Approximate values from a learned model for known or invented materials (not first-principles results).

| crystal | space group | method | estimated energy band gap [eV] |
|---|---|---|---|
| La6NpO12 | R-3 | ML-HSE06 | 3.96 |
| GdK6O2 | Ibam | ML-HSE06 | 0.00 |
| Cs3LaAc2Se6 | C2/m | ML-HSE06 | 3.13 |
| Al8Bi8Se21O3 | Cc | ML-DD-RSH-CAM with spin-orbit coupling | 1.89 |
| ZrU2Tl2Au2Se7 | P1 | ML-HSE06 | 1.15 |
| Ag2ZnF8 | P21/c | ML-HSE06 | 2.96 |
| lithium magnesium titanium oxide Li2MgTiO4 | C2 | ML-DD-r²SCANH with spin-orbit coupling | 5.68 |
| barium titanium sulfide BaTiS3 | Pnma | ML-HSE06 | 0.95 |
| beryllium aluminum arsenide Be3Al4As6 | P63/mmc | ML-HSE06 | 0.69 |
| Zr2Ta3H5Se5 | P1 | ML-HSE06 | 0.67 |
| Li11FeCo2Si2O15 | P1 | ML-HSE06 | 2.42 |
| Mg2Pd8Al | C2/m | ML-HSE06 | 0.00 |
| KRbCu2Pd2S6 | P-31m | ML-HSE06 | 1.33 |
| Cs2Pa2Se3S3 | Pmn21 | ML-HSE06 | 1.83 |
| La2CuTiO6 | C2/c | ML-HSE06 | 3.22 |
| chromium tin oxide CrSn31O64 | C2 | ML-HSE06 | 2.54 |
| LiSr2SbO4 | C2/c | ML-HSE06 | 3.28 |
| RhTi4S8 | C2/m | ML-HSE06 | 0.00 |
| lithium copper silver selenide LiCu6AgSe6 | R3m | ML-HSE06 | 0.00 |
| Rb4Na3HfS8 | R-3m | ML-HSE06 | 0.18 |
| C14H14Si2O3 | P21 | ML-HSE06 | 4.20 |
| aluminum cadmium plutonium oxide AlCdPu2O8 | C2/m | ML-HSE06 | 1.88 |
| vanadium gallium cobalt oxide V4GaCo2O13 | Aem2 | ML-HSE06 | 2.82 |
| chromium silicide Cr9Si7 | P312 | ML-HSE06 | 0.00 |